A fitted model's guesses for real and hypothetical materials (not calculations)

We ran ML-r2SCAN on V2Pd9Sb in P4/mmm and found that its speed of sound (longitudinal) is 4.91 km/s.
We ran ML-r²SCAN shifted to the HSE06 gap on K3CaHAs2O8 in C2/m and found that its RI (long-wavelength limit) is 1.64.
When Sr6IrS2 in C2/m is calculated with ML-r²SCAN+rVV10, the stiffness matrix element C12 is 14 GPa.
We ran ML-r²SCAN+U on Ba3P2O8 in Cc and found that its bulk modulus (K) is 68 GPa.